Surrogate-model predictions

ML-estimated HSE06 gives a nearest-neighbor pair of a Cu_i interstitial and arsenic in place of one silicon atom in alpha-quartz SiO2 (P3221) (remark: shallow levels aren't counted) a +2/+1 level below the conduction band minimum of 5.53 eV.
estimated HSE06 gives a Zn_In substitution beside Te substituting for P in zinc-blende InP a Fermi-level-dependent binding energy at mid-gap of 0.56 eV.
surrogate HSE06 predicts that substitutional P on the N site with one Hf atom in place of a host Ga atom as its nearest neighbour in α-GaN has a binding energy with the Fermi level at the conduction band's bottom of -0.22 eV.
ML-HSE06 gives the B_Si-Pd_Si complex in silicon a stabilization energy of the pair in B_Si(-1) + Pd_Si(+1) → B_Si–Pd_Si(0) of 0.45 eV.
estimated HSE06 gives C on O's site next to interstitial Cu in bixbyite In2O3 a charge-neutral pair binding energy of 1.17 eV.
ML-predicted r2SCAN predicts that Ti migration by the interstitial mechanism in ZnS (F-43m) (zinc-blende, charge +1) has a migration barrier of 1.1 eV.
ML-DFT-HSE06 gives interstitial O next to interstitial vanadium (V, which isn't a vacancy) in wurtzite BeO (P63mc) (remark: shallow levels aren't counted) an ε(0/+) − E_v of 4.97 eV.
ML-estimated r2SCAN predicts that vacancy-mediated C_As (V_As partner) in charge state 0 in zinc-blende AlAs has a hopping barrier for long-range diffusion of 2.6 eV.